crystal & symmetry & method & result \\
\hline
CoTi4Se8 & P-1 & ML-r2SCAN, quasi-harmonic to first order & α_V/3 at 300 K (r2SCAN) 16.1 10⁻⁶/K \\
cubic intermetallic RuPd7 & Fm-3m & ML-r2SCAN, quasi-harmonic to first order & α_V/3 at 300 K (r2SCAN) 11.6 10⁻⁶/K \\
Ti2Sn & I4/mmm & ML-DFT-r2SCAN & mean linear CTE at 300 K 9.4 10⁻⁶/K \\
hexagonal Ni6CdZnB4 (nickel cadmium zinc boride) & P6422 & ML-DFT-r2SCAN & mean linear CTE at 300 K 10.3 10⁻⁶/K \\